Crystal; Symmetry; System; Theory; Remark; Result
cubic TaAg(110) slab; #221; -; an ML model of the study of adsorption in HSE06 (starting from r2SCAN's structures); -; adsorption energy of S by HSE06 -3.19 eV
In₀.₄₃₇₅Ga₀.₅₆₂₅As–In₀.₆₂₅Al₀.₃₇₅As heterointerface, (001) orientation, at the in-plane lattice constant of GaAs; -; -; ML-HSE06 + SOC; this method failed a lab check; hole barrier from the first layer into the second 0.14 eV
orthorhombic Li₂Mn₂C₂O₇; #40; point defect V_O⁰, under oxygen-rich conditions; ML-r2SCAN+U; -; formation energy 4.14 eV
P63/mmc Zr(0001) on P63/mmc SrIn2P2(0001), fit 2; -; -; ML-r2SCAN+rVV10; this method failed a lab check; work of separation 2.68 J/m²